Machine-learning estimates, not calculations

{"formula": "HfO2", "sg": "Pca21", "case": "substitutional Br on the O site paired with an interstitial Co atom", "xc": "ML-estimated HSE", "association energy ((Br_{O}–Co_{i})′′′′ from Br_{O}′ + Co_{i}′′′, > 0 is attractive) [eV]": 0.61}
{"formula": "alpha-Al2O3", "sg": "R-3c", "case": "interstitial H atom paired with an interstitial Ni atom", "xc": "ML-predicted HSE", "remark": "shallow levels aren't counted", "charge-state transition level (+2/+1) referenced to the VBM [eV]": 3.4}
{"formula": "3C-SiC", "sg": "F-43m", "case": "Cl on C's site next to Sn on C's site", "xc": "surrogate HSE", "remark": "shallow levels aren't counted", "charge-state transition level (+2/+1) referenced to the VBM [eV]": 1.67}